ML-DFT-r2SCAN predicts that rhombohedral Zr₂₁TlGe₂C₁₄Sb₁₂ [R-3] has a shear modulus G of 32 GPa. ML-DFT-r2SCAN predicts that Fr2NaP3O9 [P213] has a shear modulus G of 12 GPa.